Estimates, from a fitted model

Columns: ML-estimated thermal conductivity [W/(cm K)]; ML-estimated highest phonon frequency ω_max [cm^-1]; ML-estimated bulk modulus [gigapascals]; ML-estimated shear modulus [gigapascals]
CuH2Mn2O9 | 0.0239 1888 25.4 16.3
KAlW2O8 (potassium aluminum tungstate) | 0.0272 1019 42.0 28.2
KLaS4Sn | 0.0107 367 24.7 13.4
As6Cd5Rb2SrZn2 | 0.0103 213 39.3 22.2
LaYS2.97Se0.03 | 0.0139 336 76 33.6
BaK2O4Ti | 0.0151 768 50 22.2
CsF4Ga | 0.0165 594 33.9 19.3
AgCsTe | 0.0075 129 21.9 12.3
Ca2.71Gd1.29Bi3 | 0.0170 190 42.6 25.6
Fe3Se6Si2 | 0.0268 520 42.1 21.1
Cd3KP3Zn | 0.0169 296 44.5 22.4
BiEuO6Sr2 (P21/c, No. 14) | 0.0223 654 123 53
KPb2Br5 (I4/mcm) | 0.00389 155 15.8 8.2
Br4I2PbRb2 | 0.00324 175 12.1 5.8
ZnSb0.95Bi0.05 | 0.0284 196 55 31.0
CdSi0.85Sn0.15P2 | 0.080 494 83 38.5